Machine-learning estimates, not calculations

Task: estimate the ML-r2SCAN+rVV10 result for P4/mmm TiAl(110) on Pnma SrNbO3(010).
Answer: W<sub>sep</sub> 2.8 J/m^2

Q: What does ML-r2SCAN+rVV10 give for a GdSb(100) (Fm-3m)/TiSe(10-10) (P6<sub>3</sub>/mmc) junction?
A: The W<sub>sep</sub> is 1.2 J/m^2.

Task: estimate the ML-r2SCAN+rVV10 result for an YAg(110) (Pm-3m)/Os(10-11) (P6<sub>3</sub>/mmc) junction.
Answer: W<sub>sep</sub> 3.8 J/m^2

Q: What does ML-r2SCAN+rVV10 give for a LiPd(10-10) (P-6m2)/Sc<sub>2</sub>Si<sub>2</sub>O<sub>7</sub>(010) (C2/m) junction (remark: this method failed a lab check: work of separation)?
A: The W<sub>sep</sub> is 1.7 J/m^2.

Task: estimate the ML-r2SCAN+rVV10 result for an AgTcO<sub>4</sub>(001) (I4<sub>1</sub>/a)/K<sub>2</sub>MgH<sub>4</sub>(001) (I4/mmm) junction.
Answer: W<sub>sep</sub> 0.4 J/m^2

Task: estimate the ML-r2SCAN+rVV10 result for a Pt(111) (Fm-3m)/LaCu<sub>2</sub>(10-10) (P6/mmm) junction.
Answer: W<sub>sep</sub> 4.1 J/m^2

Q: What does ML-r2SCAN+rVV10 give for an AgBr(100) (Fm-3m)/SrHBr(001) (P4/nmm) junction?
A: The W<sub>sep</sub> is 0.6 J/m^2.

Task: estimate the ML-r2SCAN+rVV10 result for Fd-3m ScNi2(100) on R-3c Ga2O3(10-11) (remark: this method failed a lab check: work of separation).
Answer: W<sub>sep</sub> 4.1 J/m^2

Q: What does ML-r2SCAN+rVV10 give for a TiO<sub>2</sub>(101) (I4<sub>1</sub>/amd)/RuTe<sub>2</sub>(110) (Pa-3) junction?
A: The W<sub>sep</sub> is 0.3 J/m^2.

Q: What does ML-r2SCAN+rVV10 give for a GdNbO<sub>4</sub>(010) (C2/c)/Ar(111) (Fm-3m) junction?
A: The W<sub>sep</sub> is 0.1 J/m^2.

Q: What does ML-r2SCAN+rVV10 give for P6222 NbSi2(10-10) on Fm-3m K2O(111) (remark: this method failed a lab check: work of separation)?
A: The W<sub>sep</sub> is 1.5 J/m^2.

Q: What does ML-r2SCAN+rVV10 give for a film of Na(110) on B-terminated Mo<sub>2</sub>B(001) (CuAl2 type) (remark: this method has passed no lab check, and failed one on pairs that react)?
A: The W<sub>sep</sub> is 1.6 J/m^2.

Q: What does ML-r2SCAN+rVV10 give for a Zr(10-10) (P6<sub>3</sub>/mmc)/KErTe<sub>2</sub>(10-11) (R-3m) junction (remark: this method failed a lab check: work of separation)?
A: The W<sub>sep</sub> is 1.2 J/m^2.

Task: estimate the ML-r2SCAN+rVV10 result for Pm-3m ScAl3(111) on P42/mnm TaO2(101).
Answer: W<sub>sep</sub> 2.4 J/m^2

Q: What does ML-r2SCAN+rVV10 give for a Hf<sub>3</sub>AlN(010) (Cmcm)/KO(110) (Cmce) junction (remark: this method failed a lab check: work of separation)?
A: The W<sub>sep</sub> is 1.9 J/m^2.

Q: What does ML-r2SCAN+rVV10 give for a 4H SiC(11-20)/TaON(100) (P2<sub>1</sub>/c) junction?
A: The W<sub>sep</sub> is 3.7 J/m^2.